ScTiPd4Al2 (P-6m2); ML-r²SCAN; reflectivity for light of wavelength 650 nm: 47.1 %
BaSrCa2Pd (P4/mmm); ML-r²SCAN; reflectivity for light of wavelength 650 nm: 59.4 %
BaYSi3 (Cmcm); ML-r²SCAN; reflectivity for light of wavelength 650 nm: 50.0 %
Gd3In3HfSe8 (R-3m); ML-r²SCAN+rVV10; reflectivity for light of wavelength 650 nm: 31.5 %